Within ML-r2SCAN+U, La16Ta7NbSe32 [P21, no. 4] is found to have a shear modulus of 33 GPa. YF3 [P63/m] was studied in ML-r2SCAN meta-GGA, where its mean electron mass equals 1.8 electron masses. Sc2Mg3 [P4/mmm] was studied in ML-r2SCAN meta-GGA, where its mean linear thermal expansion at 300 K equals 15 ppm/K. CsKCeF6 [P42nm, no. 102] was studied in ML-r2SCAN meta-GGA, where its hole mass equals 13 m_e.